Estimates, from a fitted model

For each compound: ML-estimated bulk modulus K [GPa]; ML-estimated formation energy [eV per atom]; ML-estimated volume per atom [Å³]; ML-estimated melting point [K]
K2GeH6, 14.5 -0.13 14.04 596
SiCoP, 165 -0.51 12.71 1498
NH4Al4O6Cl, 66 -2.31 10.38 1203
AuS, 34.7 -0.04 21.0 858
Ca1.01Sn1.01Fe0.01Si0.98O4.85S0.15, 116 -2.78 12.43 1755
PtSb1.12Sn0.88, 125 -0.50 22.5 1301
BaNaVO4, 57 -2.79 15.33 1481
Fe2B3, 246 -0.27 7.83 1841
Ni4Sb10Fe2, 101 -0.18 19.71 1077
WIO4, 51 -1.54 15.88 965
Fe9Pt0.2Ni0.8, 148 -0.01 12.11 1628
NbPdAs2, 149 -0.57 16.68 1424
Mn2AlO4, 175 -2.55 10.55 1866
BaMnH9, 27.2 -0.18 9.97 699
W2O5, 205 -2.07 12.89 1806
Ge3Bi2S9, 24.1 -0.39 24.4 953
YF6, 15.9 -2.43 15.23 400
Na(NiGe3)4, 102 -0.16 16.70 996
Co4Sb2O9, 169 -1.49 10.99 1793
Si5Sn6O16, 27.1 -2.34 15.25 1125
LiCuPO4, 73 -2.15 10.32 1166
Hg0.85Cd0.15Te [F-43m], 42.7 -0.21 33.7 927
Tb4Si4Ge, 87 -0.85 21.2 1805
Ca0.7Gd0.36F2.3, 84 -4.29 13.52 1514